{"compound": "Cd11Al14O32", "space_group": "C2", "system": "Co_O", "method": "ML-DFT-HSE06", "remark": "further charges may be stable", "(1+/0) charge transition level above the VBM [eV]": 2.79}
{"compound": "Mg2Pd3Pt3", "space_group": "Pmmm", "method": "ML-DFT-r2SCAN", "ħω_p [eV]": 5.67}